Machine-learning estimates, not calculations

ML-r²SCAN+rVV10 predicts that I41md TaP(103) on Pm-3m Ba3SnO(100) has a work of separation of 1.8 J/m².
ML-r²SCAN+rVV10 predicts that an Ir(001)/baddeleyite-structured HfO<sub>2</sub>(001) stack (remark: this method failed a lab check: a work of adhesion's change between two substrates) has a work of separation of 1.8 J/m².
ML-r²SCAN+rVV10 gives Pt<sub>2</sub>B(0001) (P6<sub>3</sub>/mmc)/Y<sub>2</sub>BiO<sub>2</sub>(103) (I4/mmm) a work of separation of 2.2 J/m².
ML-r²SCAN+rVV10 predicts that Li(110) on RuB2(210) (ruthenium diboride structure) (remark: this method has passed no lab check, and failed one on pairs that react) has a work of separation of 2.7 J/m².
ML-r²SCAN+rVV10 predicts that BiFeO<sub>3</sub>(11-20) (R3c)/Gd<sub>2</sub>O<sub>3</sub>(110) (Ia-3) has a work of separation of 1.8 J/m².
ML-r²SCAN+rVV10 predicts that Mo(110) on TeO2(101) (paratellurite structure) (remark: this method failed a lab check: a work of adhesion's change between two substrates) has a work of separation of 3 J/m².
ML-r²SCAN+rVV10 gives KF(100) (Fm-3m)/Ca<sub>2</sub>Ge(001) (Pnma) a work of separation of 0.4 J/m².
ML-r²SCAN+rVV10 predicts that PrHg(100) (Pm-3m)/ScS(100) (Fm-3m) has a work of separation of 1.7 J/m².
ML-r²SCAN+rVV10 gives Zr<sub>2</sub>Ni(211) (I4/mcm)/WB<sub>2</sub>(0001) (P6<sub>3</sub>/mmc) a work of separation of 5.3 J/m².
ML-r²SCAN+rVV10 predicts that Ba<sub>3</sub>Nb<sub>2</sub>O<sub>8</sub>(01-12) (R-3m)/BiOCl(001) (P4/nmm) has a work of separation of 0.3 J/m².
ML-r²SCAN+rVV10 gives FeNi(001) (P4/mmm)/Nb<sub>5</sub>Si<sub>3</sub>(100) (I4/mcm) a work of separation of 4.3 J/m².
ML-r²SCAN+rVV10 gives TaN(11-20) (P-6m2)/TaSb<sub>2</sub>(001) (C2/m) a work of separation of 4.2 J/m².
ML-r²SCAN+rVV10 gives I4/mmm Gd2BiO2(103) on Pnnm InS(010) (remark: this method failed a lab check: work of separation) a work of separation of 1.2 J/m².
ML-r²SCAN+rVV10 gives an Y(0001)/KBr(110) stack (remark: this method failed a lab check: a work of adhesion's change between two substrates) a work of separation of 0.6 J/m².
ML-r²SCAN+rVV10 predicts that AlAs(111)B (F-43m)/SrF<sub>2</sub>(111) (Fm-3m) has a work of separation of 0.6 J/m².
ML-r²SCAN+rVV10 predicts that LaRh<sub>2</sub>(111) (Fd-3m)/BaCO<sub>3</sub>(001) (Pnma) (remark: this method failed a lab check: work of separation) has a work of separation of 1.2 J/m².